A fitted model's guesses for possibly hypothetical materials:

- La5 Se17 Ta5 (Pnnm), (010) slab: ML-r2SCAN surface energy per unit area 0.55 J/m2